Surrogate-model predictions

## monoclinic ZrO₂, Hf–Na defect pair (Hf_{Zr}–Naᵢ)
ML-HSE06 results
remark: shallow levels aren't counted
charge-state transition level (+/-) referenced to the VBM: 5.1 eV

## corundum Al₂O₃, Pd hopping between interstitial positions, +1 charge state
ML-predicted HSE06 results
migration barrier: 1.97 eV

## polar orthorhombic HfO₂, Ti hopping between interstitial positions, +1 charge state
ML-HSE06 results
migration barrier: 2.53 eV

## cuprite Cu₂O, Ti hopping between interstitial positions, +4 charge state
ML-estimated r²SCAN results
migration barrier: 1.05 eV

## InGaZnO₄ (P2/m, #10), Li–Zr defect pair (Li_{Zn}–Zr_{Zn}), ordered alloy structure
estimated HSE06 results
pairing energy (neutral pair from neutral constituents, energy cost of separating the pair): 3.29 eV

## cubic BAs (F-43m, #216), Mg–Re defect pair (Mg_{B}–Re_{B})
ML-predicted HSE06 results
remark: shallow levels aren't counted
charge-state transition level (+/0) referenced to the VBM: 0.94 eV

## zircon-type HfSiO₄, Se hopping between interstitial positions, +2 charge state
ML-HSE06 results
migration barrier: 1.09 eV

## cubic GaAs, Hf–Sr defect pair (Hf_{Ga}–Sr_{Ga})
surrogate HSE06 results
pairing energy ((Hf_{Ga}-Sr_{Ga})⁰ from Hf_{Ga}⁺ + Sr_{Ga}⁻, energy cost of separating the pair): 0.33 eV

## fluorite-type NiSi₂, v_{Ni}-mediated C_{Ni} diffusion
surrogate r²SCAN results
migration barrier: 3.19 eV

## zircon (ZrSiO₄), B–F defect pair (B_{Zr}–F_{O})
estimated HSE06 results
pairing energy (Fermi level at the valence band maximum, energy cost of separating the pair): 0.33 eV

## Si₂N₂O (Cmc2₁, #36), W–K defect pair (W_{Si}–Kᵢ)
ML-HSE06 results
pairing energy ((W_{Si}-Kᵢ)²⁺ from W_{Si}⁺ + Kᵢ⁺, energy cost of separating the pair): -0.41 eV

## diamond-cubic Si, Al hopping between interstitial positions, neutral
surrogate HSE06 results
migration barrier: 1.42 eV

## fcc Ni, v_{Ni}-mediated Cl_{Ni} diffusion
surrogate r²SCAN results
migration barrier: 1.14 eV

## diamond-cubic Ge, Na–Co defect pair (Na_{Ge}–Coᵢ)
ML-predicted HSE06 results
remark: shallow levels aren't counted
charge-state transition level (0/-) referenced to the VBM: 0.34 eV

## A-La₂O₃, Cu–Na defect pair (Cu_{La}–Na_{La})
ML-HSE06 results
remark: shallow levels aren't counted
charge-state transition level (2-/3-) referenced to the VBM: 1.84 eV

## beta-Ga2O3 (C2/m), Fe on Ga's site next to interstitial Cr
ML-estimated HSE06 results
pairing energy ((Fe_{Ga}-Crᵢ)²⁺ from Fe_{Ga}⁰ + Crᵢ²⁺, energy cost of separating the pair): 0.11 eV